Crystal; Space group; Case; Theory; Remark; Result
Ho3S8; Immm; -; ML-r2SCAN; -; imaginary part of the dielectric constant at a wavelength of 633 nm 1.9
MnTi₄S₈; C2/m; neutral manganese monovacancy (V_{Mn}), Mn-rich; ML-r2SCAN; -; ΔM_tot -3.30 μ_B
SrAlAsIrPdO₁₀; P1̄; -; ML-r2SCAN; -; logarithmic volume derivative of the magnetic moment 0.26
ZnTiO₃; R3c; hydrogen in an interstitial position (Hᵢ), in the growth that favours it most; ML-r2SCAN with HSE06 band edges; further charges may be stable; defect formation energy at the valence band maximum (q = -1) 6.08 eV
Li₂Pd(OH)₆; P3̄; -; ML-r2SCAN with spin–orbit coupling; -; coefficient α of the linear-in-k spin splitting in the conduction band 0.0000 eV Å
BeLa₂(MoO₆)(O₂); P1̄; -; ML-r2SCAN; -; r2SCAN gap without SOC 2.40 eV
HoCrSiS; P4/nmm; -; ML-r2SCAN+rVV10; 4f moments left out; maximum local magnetic moment 2.76 μ_B
Pd₄Zn₂InGa; P4/mmm; -; ML-r2SCAN; -; interband contribution to ε2 at 3 eV 7.15
DyAl₃Co₂; P6/mmm; -; ML-r2SCAN; 4f moments left out; magnetisation μ0M 0.009 T
BaCo₂S₂O₈; I4₁/acd; at 300 K; ML-r2SCAN; -; LTC along the c-axis 1.89 W m⁻¹ K⁻¹
Ba2Sr4La6As5Se10; P21; -; ML-r2SCAN; -; volume 29.7 Å³ per atom
CsTl(TeO4)2; R-3; -; ML-r2SCAN; -; energy of the next conduction band above the lowest one 2.44 eV
Ba₈ScRh₇F₄₀; P1̄; -; ML-r2SCAN; -; density-of-states mass md* for holes 20.1 m₀
Ba₂Ca(BO₃)₂; C2/m; substitutional chlorine impurity at the oxygen site (Cl_{O}), in the growth that favours it most; ML-r2SCAN with HSE06 band edges; further charges may be stable; defect formation energy at the valence band maximum (q = -1) 7.81 eV
CdNi₃(CO₃)₄; C2/c; at 300 K; ML-r2SCAN+U; -; median group velocity of heat-carrying phonons 2.92 km s⁻¹
Ni₄Sn₃Sb; Pmm2; -; ML-r2SCAN; -; D(EF) 0.453 per eV per atom